* NbRh2Mn4 (space group C2/m): ML-r2SCAN meta-GGA interband ε_2 at 1.25 eV 39
* As4Nb15Si8Sn5 (space group P-6m2, No. 187): ML-r2SCAN meta-GGA interband ε_2 at 1.25 eV 29
* GaSr2Zn3 (space group Cm, No. 8): ML-r2SCAN meta-GGA interband ε_2 at 1.25 eV 28
* Ir5PTl (space group P4/mmm, No. 123): ML-r2SCAN meta-GGA interband ε_2 at 1.25 eV 38
* LaRh6SSi3 (space group P-6m2, No. 187): ML-r2SCAN meta-GGA interband ε_2 at 1.25 eV 26
* Au2Mg7Sb (space group R3m, No. 160): ML-r2SCAN meta-GGA interband ε_2 at 1.25 eV 18
* N4TiYZr2 (space group Imma, No. 74): ML-r2SCAN meta-GGA interband ε_2 at 1.25 eV 6
* Ge2PdSr (space group R-3m, No. 166): ML-r2SCAN meta-GGA interband ε_2 at 1.25 eV 15
* Ge10Li10Ta3 (space group Cmcm, No. 63): ML-r2SCAN meta-GGA interband ε_2 at 1.25 eV 20
* LaPdPt2 (space group Pmmn, No. 59): ML-r2SCAN meta-GGA interband ε_2 at 1.25 eV 25
* Ge2HoIn2 (space group I4/mmm, No. 139): ML-r2SCAN meta-GGA interband ε_2 at 1.25 eV 42
* Co5Ga4In2 (space group C2/m, No. 12): ML-r2SCAN meta-GGA interband ε_2 at 1.25 eV 29